Machine-learning estimates, not calculations

[surrogate r2SCAN+rVV10] rhombohedral Ti8C5 (0001) on top of rhombohedral PtTe (0001): work of separation = 2.8 J/m²
[surrogate r2SCAN+rVV10] face-centered cubic Pd (111) on top of tetragonal TiGa3 (001): work of separation = 4.2 J/m²
[surrogate r2SCAN+rVV10] tetragonal CoGa3 (111) on top of hexagonal Ti (0001): work of separation = 3.8 J/m²
[surrogate r2SCAN+rVV10] cubic PbS (100) on top of cubic CdSe (110): work of separation = 0.5 J/m²
[surrogate r2SCAN+rVV10] tetragonal MoO2 (101) on top of orthorhombic YSi (001): work of separation = 2.2 J/m²
[surrogate r2SCAN+rVV10] A15 W (111) on top of trigonal PtS2 (0001) (remark: this method failed a lab check: work of separation): work of separation = 2.8 J/m²
[surrogate r2SCAN+rVV10] tetragonal WSi2 (001) on top of cubic HfRu (110): work of separation = 4.4 J/m²
[surrogate r2SCAN+rVV10] I4/mmm Pt2Si(101) on P4/mbm YB4(100): work of separation = 2.9 J/m²
[surrogate r2SCAN+rVV10] rhombohedral Sr2NBr (10-14) on top of Nowotny–Juza LiZnN (110): work of separation = 1 J/m²
[surrogate r2SCAN+rVV10] α-Al (111) on top of tetragonal Ti5Te4 (100): work of separation = 0.6 J/m²
[surrogate r2SCAN+rVV10] orthorhombic V2C (010) on top of orthorhombic Ni3B (001): work of separation = 5.5 J/m²
[surrogate r2SCAN+rVV10] body-centered cubic Na (110) on top of tetragonal Cu2ZnSiTe4 (110) (remark: this method failed a lab check: work of separation): work of separation = 1 J/m²